A fitted model's guesses for real and hypothetical materials (not calculations)

[ML-r2SCAN+rVV10] Pnma TaVO5(100) on Fm-3m Xe(111) (remark: this method failed a lab check): work of separation W_sep = 0.12 J/m²
[an ML model of a learned potential] amorphous Sb74Mg26 oxynitride with 12% N: ρ = 4.72 g/cm3
[ML-r2SCAN with hybrid band edges] a-Tl0.7P0.3O1.8 gate dielectric on 4H-SiC (remark: a learned potential made the glass; this method failed a lab check): conduction band offset of the insulator with respect to the semiconductor = -0.05 eV
[ML-HSE06] C16H13ClINO (P-1), I vacancy (remark: further charges may be stable): (+1/0) thermodynamic transition level above the valence band edge = 1.40 eV
[ML-r²SCAN] Zn-Ca compound Zn5Ca3 (I4/mcm), (321) face: work function Φ = 3.03 eV
[ML-r2SCAN+rVV10 with HSE06 band edges] single-layer MoSSe (Se side down) on a RhTe2 electrode (remark: this method failed a lab check): Schottky barrier to the conduction band = 1.19 eV
[ML-r2SCAN+rVV10] I4/mmm MoSi2(110) on P63/mmc Fe2In3(10-12), fit 4 (remark: this method failed a lab check): work of separation W_sep = 2.47 J/m²
[ML-HSE06] rubidium manganese gadolinium fluoride (RbMnGdF6) (P321): estimated electronic band gap = 5.47 eV
[ML-r2SCAN+rVV10] Cu(001) deposited on KMgF3(110) (remark: this method failed a lab check): work of separation W_sep = 0.56 J/m²
[ML-r²SCAN] lanthanum copper silicide (La3Cu2Si4) (C2/m): plasma energy = 2.72 eV
[ML-r2SCAN+rVV10] Hf4Zr2CuTe2 (I4/mcm): elastic shear modulus = 57 GPa
[ML-r2SCAN with HSE06 band edges] Si(001)/ScCu interface, with As segregated at the interface (remark: this method failed a lab check): Schottky barrier to the conduction band = 0.12 eV
[ML-r²SCAN] 73.4SiO2–26.6Ta2O5 glass (mol%) (remark: a learned potential made the glass): formation energy per atom = -2.92 eV/atom
[ML-r²SCAN] ZnAlAsS (Pmn2_1), temperature: 300: Tr(κL)/3 of the isotopically pure material at room temperature (BTE, r2SCAN functional) = 16.6 W/m-K
[ML-r²SCAN] Y4IrCu3 (Im-3m), neutral Y vacancy, Y-rich: defect formation enthalpy ΔHf = 2.15 eV
[ML-r2SCAN with HSE06 band edges] CrSi on 3C-SiC(001) (remark: this method failed a lab check): Schottky barrier to the conduction band = 0.42 eV